Machine-learning estimates, not calculations

Crystal & Theory & Remark & Work of separation [J/m²] \\
\hline
CaAg(111)/Ni$_3$C(11$\bar{2}$3) interface & ML-predicted r2SCAN+rVV10 & - & 2.7 \\
Fm-3m HfC(100) on Fm-3m Li2Te(111) & ML-predicted r2SCAN+rVV10 & this method failed a lab check: work of separation & 0.5 \\
CoF$_2$(101)/BaS(100) interface & ML-predicted r2SCAN+rVV10 & - & 0.8 \\
Fd-3m NdMg2(111) on Pnma BaCO3(001) & ML-predicted r2SCAN+rVV10 & this method failed a lab check: work of separation & 0.9 \\
interface between Pd(111) and YB-ended aluminium diboride-type YB$_2$(11$\bar{2}$1) & ML-predicted r2SCAN+rVV10 & this method has passed no lab check, and failed one on pairs that react & 4.1 \\
I4/mmm Y2BiO2(101) on P42/mnm TiO2(100) & ML-predicted r2SCAN+rVV10 & this method failed a lab check: work of separation & 1.6 \\
interface between Au(001) and anti-CdI2-type Ta$_2$C(01$\bar{1}$2) & ML-predicted r2SCAN+rVV10 & this method has passed no lab check, and failed one on pairs that react & 3.5 \\
Pnma NdRhO3(011) on I41/amd HfSiO4(110) & ML-predicted r2SCAN+rVV10 & - & 1.8 \\
Sc$_3$InN(110)/AgGaSe$_2$(101) interface & ML-predicted r2SCAN+rVV10 & this method failed a lab check: work of separation & 2.1 \\
MoGe$_2$(001)/Na(110) interface & ML-predicted r2SCAN+rVV10 & - & 1.6 \\
Zr$_5$Ge$_3$(0001)/NaYS$_2$(0001) interface & ML-predicted r2SCAN+rVV10 & this method failed a lab check: work of separation & 1.3 \\
LaCuO$_3$(01$\bar{1}$2)/CdP$_2$(100) interface & ML-predicted r2SCAN+rVV10 & this method failed a lab check: work of separation & 2.4 \\
Ta$_3$B$_2$(100)/MgBe$_2$N$_2$(0001) interface & ML-predicted r2SCAN+rVV10 & this method failed a lab check: work of separation & 1.5 \\
SnO$_2$(100)/Ca$_4$P$_2$O(001) interface & ML-predicted r2SCAN+rVV10 & - & 0.9 \\
Mo$_3$Ge(111)/Re(10$\bar{1}$0) interface & ML-predicted r2SCAN+rVV10 & - & 4.8 \\
Y$_2$BiO$_2$(103)/Ar(100) interface & ML-predicted r2SCAN+rVV10 & this method failed a lab check: work of separation & 0.2 \\
interface between Al(001) and aluminium diboride-type ScB$_2$(10$\bar{1}$1) & ML-predicted r2SCAN+rVV10 & this method has passed no lab check, and failed one on pairs that react & 2.5 \\
TiN(100)/Ga$_2$Te$_5$(121) interface & ML-predicted r2SCAN+rVV10 & this method failed a lab check: work of separation & 0.9 \\
Ba$_5$Nb$_4$O$_{15}$(0001)/Al$_5$C$_3$N(0001) interface & ML-predicted r2SCAN+rVV10 & - & 0.7 \\
CaCl$_2$(010)/Sc$_2$Si$_2$O$_7$(110) interface & ML-predicted r2SCAN+rVV10 & - & 0.5 \\
SrTiO$_3$(110)/SiS$_2$(010) interface & ML-predicted r2SCAN+rVV10 & - & 0.2 \\
ZrSe$_3$(001)/WO$_3$(001) interface & ML-predicted r2SCAN+rVV10 & - & 0.2 \\
MnPt(110)/Sc$_3$InN(100) interface & ML-predicted r2SCAN+rVV10 & - & 3 \\
Fm-3m TiC(100) on Fd-3m LiZn(111) & ML-predicted r2SCAN+rVV10 & - & 1.6 \\